Surrogate-model predictions

Compound	Space group	Case	Method	Remark	Result
monoclinic ZrO2	P21/c	K on Zr's site next to Sn on Zr's site	ML-estimated HSE06	shallow levels aren't counted	(-3/-1) thermodynamic transition level below the conduction band edge 3.29 eV
alpha-Al2O3	R-3c	Fe on Al's site next to a vacancy of Al	ML-estimated HSE06	shallow levels aren't counted	(-4/-3) thermodynamic transition level below the conduction band edge 2.5 eV